Surrogate-model predictions for real and hypothetical materials (not first-principles results):

tetragonal Ca2ZnAl (P4/mmm, #123), (102) surface by ML-RPBE -> adsorption energy of H by RPBE -0.47 eV
In0.5Ga0.5As/In0.8125Al0.1875As0.125P0.5625Sb0.3125 interface grown on In0.875Al0.125As(001) by ML-HSE06 + spin-orbit coupling (remark: this method failed a lab check) -> hole barrier from the first layer into the second 0.05 eV
YBO2Se (Cmc21), Rh on O's site, in the growth that favours it most by ML-r2SCAN with HSE06 band edges (remark: further charges may be stable) -> formation energy with Fermi level in mid gap 2.91 eV
Mg3Te2Se (I41/amd) by ML-r2SCAN -> electronic permittivity 6.51
trigonal Ga2TcSn6Bi2Se8 (P-3m1, #164) by ML-r2SCAN+rVV10 -> shear modulus 19.9 GPa
interface between Mo3W and a-Al2O3 by ML-r2SCAN (remark: a learned potential made the glass; this method failed a lab check) -> effective work function 3.97 eV
triclinic K4CdBeSi4O12 (P-1, #2) by ML-r2SCAN -> mean electron mass 0.54 electron masses
trigonal Ba(IO3)2 (P-3, #147) by ML-r2SCANh -> predicted band gap 4.97 eV
orthorhombic LiZn2Ga (Pmmn, #59) by ML-r2SCAN -> bulk modulus 63 GPa
tetragonal Pd5GaSe (P4/mmm, #123) by ML-r2SCAN+rVV10, from the Fermi surface -> mean plasma frequency 3.27 eV
orthorhombic Si4TeSe3 (Pmn21, #31), selenium antisite on the silicon site (SeSi), in the growth that favours it most by ML-r2SCAN+rVV10 with HSE06 band edges (remark: further charges may be stable) -> formation energy with Fermi level in mid gap 1.13 eV
hexagonal Pr(0001)/cuprite Cu2O(111) stack by ML-r2SCAN+rVV10 with HSE06 band edges (remark: this method failed a lab check; 4f levels left out) -> electron barrier 0.49 eV